Learned estimates of DFT results (not first-principles results).

Calculations on a Cd vacancy (VCd) in Cd1 Cu2 Ge1 Se4 in I-42m, #121 (growth conditions giving the lowest defect formation energy) with ML-r2SCAN with HSE06 band edges (remark: further charges may be stable) yield an E_form (EF at midgap) of 1.06 eV.

With ML-r2SCAN+D4, we obtain for P1 S3 Se11 V6 in R3, #146 a heat of formation of -0.76 eV atom⁻¹.

Calculations on H2 Nb1 O2 Rb1 in Pnma, #62 with ML-r²SCAN yield an average electron effective mass of 1.27 m_e.

With ML-r2SCAN and r2SCAN+rVV10, we obtain for CsNaTcBr6 in P-31c a low-frequency dielectric constant of 5.44.

With ML-r2SCAN with hybrid band edges, we obtain for an amorphous Zr0.9Ba0.1O1.9/Ge gate stack (remark: a learned potential made the glass; this method failed a lab check) an electron injection barrier of 2.28 eV.

With ML-r²SCAN, we obtain for amorphous (La2O3)0.227(SiO2)0.405(SrO)0.368 (remark: a learned potential made the glass) an estimated band gap Eg including band-tail states of 4.17 eV.

With ML-r2SCAN+rVV10, we obtain for Cd1 S3 Zn2 in Fdd2, #43 an isotropic average of the lattice thermal conductivity tensor at room temperature without isotopic disorder (phonon Boltzmann equation, r2SCAN meta-GGA) of 8.8 W/m·K.

Calculations on Ho1 O4 Pt1 in P2/c, #13 with ML-r²SCAN yield a shear modulus of 59 GPa.